Properties predicted by machine learning for possibly hypothetical materials.

When Zn$_{2}$Au$_{7}$Ca$_{2}$ [No. 12] is calculated with ML-DFT (r2SCAN), the real part ε$_{1}$ of the complex permittivity for 633 nm light is -13.
When Au$_{2}$CuSc$_{4}$ [No. 166] is calculated with ML-DFT (r2SCAN), the real part ε$_{1}$ of the complex permittivity for 633 nm light is -3.
We ran ML-DFT (r2SCAN) on Ni$_{5}$Co$_{4}$Fe$_{6}$Zr$_{5}$ [No. 47] and found that its real part ε$_{1}$ of the complex permittivity for 633 nm light is 0.
When Mn$_{3}$Pt$_{4}$Sr$_{2}$P [No. 115] is calculated with ML-DFT (r2SCAN), the real part ε$_{1}$ of the complex permittivity for 633 nm light is -1.
When Mg$_{4}$GeIn$_{3}$ [No. 123] is calculated with ML-DFT (r2SCAN), the real part ε$_{1}$ of the complex permittivity for 633 nm light is -20.
We ran ML-DFT (r2SCAN) on YCo3MoIr4Rh8 [Immm] and found that its real part ε$_{1}$ of the complex permittivity for 633 nm light is -16.
When Ga$_{2}$GeSn$_{3}$ [No. 166] is calculated with ML-DFT (r2SCAN), the real part ε$_{1}$ of the complex permittivity for 633 nm light is -20.
When MgTa3Ge3B2Pd3 [P2/m] is calculated with ML-DFT (r2SCAN), the real part ε$_{1}$ of the complex permittivity for 633 nm light is 5.
We ran ML-DFT (r2SCAN) on Pd$_{2}$Ni$_{2}$MgLa [No. 164] and found that its real part ε$_{1}$ of the complex permittivity for 633 nm light is -4.
When Co$_{3}$FeCrV [No. 156] is calculated with ML-DFT (r2SCAN), the real part ε$_{1}$ of the complex permittivity for 633 nm light is 9.
When Ba5Y5Cu2Bi6 [P21/c] is calculated with ML-r2SCAN+rVV10, the real part ε$_{1}$ of the complex permittivity for 633 nm light is 9.
When Sn$_{3}$Cu$_{8}$Ga$_{2}$La$_{4}$Ge$_{3}$ [No. 143] is calculated with ML-DFT (r2SCAN), the real part ε$_{1}$ of the complex permittivity for 633 nm light is 1.
We ran ML-DFT (r2SCAN) on SnSc$_{6}$Si$_{2}$Te$_{3}$ [No. 12] and found that its real part ε$_{1}$ of the complex permittivity for 633 nm light is 5.
We ran ML-DFT (r2SCAN) on W$_{2}$YLaC$_{3}$ [No. 8] and found that its real part ε$_{1}$ of the complex permittivity for 633 nm light is 1.
When TmRh2Ge2 [I4/mmm] is calculated with ML-DFT (r2SCAN), the real part ε$_{1}$ of the complex permittivity for 633 nm light is -1.
When La$_{14}$SbAsSe$_{10}$ [No. 164] is calculated with ML-r2SCAN+rVV10, the real part ε$_{1}$ of the complex permittivity for 633 nm light is 0.
When Ag$_{3}$Co$_{9}$B$_{5}$ [No. 189] is calculated with ML-DFT (r2SCAN), the real part ε$_{1}$ of the complex permittivity for 633 nm light is -4.
We ran ML-DFT (r2SCAN) on ScCa3GeSi3 [C2/m] and found that its real part ε$_{1}$ of the complex permittivity for 633 nm light is 8.
We ran ML-r2SCAN+rVV10 on CuY$_{6}$Ge$_{2}$Te$_{3}$ [No. 12] and found that its real part ε$_{1}$ of the complex permittivity for 633 nm light is 6.
We ran ML-DFT (r2SCAN) on Ca$_{2}$Ni$_{3}$Zn [No. 191] and found that its real part ε$_{1}$ of the complex permittivity for 633 nm light is -5.
We ran ML-DFT (r2SCAN) on AlGaCu$_{4}$Zr$_{2}$ [No. 123] and found that its real part ε$_{1}$ of the complex permittivity for 633 nm light is 2.
When PtCaGe [No. 62] is calculated with ML-DFT (r2SCAN), the real part ε$_{1}$ of the complex permittivity for 633 nm light is -5.
When Ir$_{4}$LaCa [No. 216] is calculated with ML-DFT (r2SCAN), the real part ε$_{1}$ of the complex permittivity for 633 nm light is -16.
We ran ML-DFT (r2SCAN) on Zn$_{3}$LaCa$_{2}$ [No. 123] and found that its real part ε$_{1}$ of the complex permittivity for 633 nm light is -7.
When CuRuLaGe$_{2}$ [No. 119] is calculated with ML-DFT (r2SCAN), the real part ε$_{1}$ of the complex permittivity for 633 nm light is 1.
We ran ML-DFT (r2SCAN) on HoNbB4 [P3m1] and found that its real part ε$_{1}$ of the complex permittivity for 633 nm light is 4.
We ran ML-DFT (r2SCAN) on Sn$_{3}$GaPt$_{4}$Ir$_{2}$ [No. 115] and found that its real part ε$_{1}$ of the complex permittivity for 633 nm light is -1.
We ran ML-DFT (r2SCAN) on Lu2SbO2 [I4/mmm] and found that its real part ε$_{1}$ of the complex permittivity for 633 nm light is 0.
When ScAl4Pd2Pt7 [Pmm2] is calculated with ML-DFT (r2SCAN), the real part ε$_{1}$ of the complex permittivity for 633 nm light is -2.
When Pd$_{3}$MgSc$_{2}$ [No. 164] is calculated with ML-DFT (r2SCAN), the real part ε$_{1}$ of the complex permittivity for 633 nm light is -5.
When FeY$_{2}$P [No. 38] is calculated with ML-DFT (r2SCAN), the real part ε$_{1}$ of the complex permittivity for 633 nm light is 3.
We ran ML-DFT (r2SCAN) on NbRh$_{4}$Y [No. 216] and found that its real part ε$_{1}$ of the complex permittivity for 633 nm light is -12.